FrAg3S2 (C2/m) / ML-r2SCAN / polaron-renormalised hole mass 1.83 m0
Y6ZnSn2S14 (Pc, monoclinic) / ML-r2SCAN / polaron-renormalised hole mass 2.03 m0